HfN(100)–monolayer MoSSe (S side down) interface
functional: ML-r2SCAN+rVV10 with HSE06 band edges
remark: this method failed a lab check
n-SBH: 0.36 eV

PtGa₂/SiGe(110) stack
functional: ML-r2SCAN with HSE06 band edges
remark: this method failed a lab check
n-SBH: 0.84 eV

La2FeAl4Ge2 (space group I4/mmm)
functional: ML-DFT (r2SCAN)
Drude plasma frequency: 1.91 eV

ordered In₀.₇₅Al₀.₂₅N (space group Cm, No. 8), Y dopant on an In site
functional: ML-hybrid DFT (HSE06)
remark: further charges may be stable
donor level (+1/0) above Ev: 0.01 eV

copper magnesium tin sulfide (space group Pmn2₁, No. 31)
functional: ML-DFT (r2SCAN)
me*: 0.187 m₀

Al8Ga4As3P3N6 (space group P-421c), neutral Ga vacancy, Ga-rich
functional: ML-r2SCAN+rVV10
E_f: 3.98 eV

K(110) on Nb-ended NbB2(0001) (aluminium diboride structure)
functional: ML-r2SCAN+rVV10
remark: this method failed a lab check
W_sep: 1.15 J m-2

a-Ta₀.₄₆Zr₀.₃₁Lu₀.₁₅Hf₀.₀₈O₂.₁₅₅
functional: ML-DFT (r2SCAN)
remark: a learned potential made the glass
static k value: 19.4

KFe(SO₅)(SO₄) (space group P-4, No. 81)
functional: ML-r2SCAN+U, with HSE06's ε∞
ε(0): 7.9

KBa₁₁Ru₄H₂₄O₃F (space group P4/m, No. 83)
functional: ML-r2SCANh
ε(0): 15.5

amorphous Si60Ge40 oxide
functional: ML-r2SCAN with HSE06's shift
remark: a learned potential made the glass; this method failed a lab check
estimated optical gap E_opt from Tauc extrapolation: 5.78 eV

CaHgTe2 (space group Pmc21), Ca migration by the vacancy mechanism, charge: 2, path: the easiest
functional: ML-r2SCAN+rVV10 on a learned potential's paths
migration barrier: 0.64 eV

Li(110) on a C-terminated MoC(0001) substrate
functional: ML-r2SCAN+rVV10
remark: this method failed a lab check
W_sep: 4.07 J m-2

LiTaN₂ (space group P-1, No. 2)
functional: ML-hybrid DFT (HSE06)
estimated band-gap energy: 2.30 eV

MnSbO₂Cl (100) surface (space group Cmcm, No. 63)
functional: ML-DFT (r2SCAN)
surface energy γ: 0.42 J m-2

ZnIn2Sn (space group P4/mmm), (113) surface
functional: ML-DFT (r2SCAN)
surface energy γ: 0.35 J m-2